Estimates, from a fitted model

For each compound: ML-estimated bandgap [eV]; ML-estimated melting temperature [K]; ML-estimated highest phonon frequency [cm⁻¹]; ML-estimated formation enthalpy [eV/atom]; ML-estimated Debye temperature [kelvin]
K₃Bi₀.₁Sb₀.₉ = 0.95 1060 140 -0.50 172
H1.95Br0.05 = 11.89 42.8 3800 0.09 149
K₄Mg(GeSe₃)₂ = 2.48 982 330 -1.13 190
Cs2HgSiTe4 (space group I-4) = 1.53 883 390 -0.66 109
ZnCd3(SCl2)2 = 3.27 944 360 -1.15 200
Ba0.94Sr0.06NbO2N = 1.92 1791 750 -2.53 417
MoSO₅ = 2.72 661 1200 -1.60 308
CoBiS2F (space group P4/nmm) = 0.94 1126 430 -0.95 242